Approximate values from a learned model for possibly hypothetical materials (not first-principles results).

SeCr2O6 [C2/c] was studied in ML-r2SCAN, where its m*_DOS,h equals 6 m_0.
Within ML-r2SCAN, Al₃Mn₄Mo₂C₃ [No. 63] is found to have a modulus of the electron spin polarization P(E_F) of 0 %.